{"compound": "Ag2CdSiTe4 (110) surface", "space_group": "I-4, no. 82", "method": "an ML model of the study of adsorption in HSE06+D4 (starting from r2SCAN+rVV10's structures)", "E_ads(O) from HSE06+D4 [eV]": 0.51}
{"compound": "Ti3Au/GaN(000-1) metal-semiconductor junction", "method": "ML-r2SCAN meta-GGA", "γ_int [J/m2]": -0.51}
{"compound": "PbSnO3/AgNbO3 heterojunction, strained to BaHf0.25Ti0.75O3 (001)", "method": "an ML model of a dielectric-dependent hybrid with spin–orbit coupling", "remark": "this method failed a lab check", "valence band offset ΔE_v (positive if lower in AgNbO3) [eV]": -0.29}
{"compound": "vanadium", "space_group": "Im-3m, no. 229", "system": "isolated Se impurity", "method": "ML-r2SCAN meta-GGA", "heat of solution with respect to the pure elemental solute [eV]": -1.10}